Estimates for ideal, clean interfaces

ThNi₂(0001) grown on rhombohedral InSe(0001) by ML-predicted r²SCAN+rVV10 (remark: this method failed a lab check: work of separation) → work per unit area to separate the interface into two free surfaces 2 J/m^2
LaSn₃(111) grown on Mo₃Si(111) by ML-predicted r²SCAN+rVV10 → work per unit area to separate the interface into two free surfaces 2.9 J/m^2
V₂GaC(10-10) grown on Zr₃Al₃C₅(0001) by ML-predicted r²SCAN+rVV10 → work per unit area to separate the interface into two free surfaces 1.7 J/m^2
Re(0001)/Al-ended AlB₂(0001) (aluminium diboride structure) stack by ML-predicted r²SCAN+rVV10 (remark: this method has passed no lab check, and failed one on pairs that react) → reversible work per unit area to separate the interface into two free surfaces 4.1 J/m^2
V₂GaC(0001) grown on AlF₃(01-12) by ML-predicted r²SCAN+rVV10 (remark: this method failed a lab check: work of separation) → work per unit area to separate the interface into two free surfaces 1 J/m^2
P63/mmc Tl(0001) on P4/mmm TiAl(001) by ML-predicted r²SCAN+rVV10 → work per unit area to separate the interface into two free surfaces 2.3 J/m^2
Pm-3n Cr3Si(110) on P-3m1 Co2AlSi2(01-11) by ML-predicted r²SCAN+rVV10 → work per unit area to separate the interface into two free surfaces 4.8 J/m^2
R-3m NaInS2(10-11) on P-3m1 HfSe2(0001) by ML-predicted r²SCAN+rVV10 → work per unit area to separate the interface into two free surfaces 0.2 J/m^2
Fm-3m Ir(111) on C2/m NbSb2(10-1) by ML-predicted r²SCAN+rVV10 → work per unit area to separate the interface into two free surfaces 2.7 J/m^2
Ti₄O₅(001) grown on PdS(100) by ML-predicted r²SCAN+rVV10 (remark: this method failed a lab check: work of separation) → work per unit area to separate the interface into two free surfaces 2.1 J/m^2
BiPO₄(0001) grown on PbF₂(111) by ML-predicted r²SCAN+rVV10 → work per unit area to separate the interface into two free surfaces 0.8 J/m^2
Sr₂NI(10-14) grown on hexagonal CdS(11-20) by ML-predicted r²SCAN+rVV10 → work per unit area to separate the interface into two free surfaces 0.6 J/m^2